Surrogate-model predictions

We ran ML-estimated r2SCAN+rVV10 on a Ti5Si4(001)/ScSb(100) junction and found that its interfacial work of separation is 1.87 J/m^2.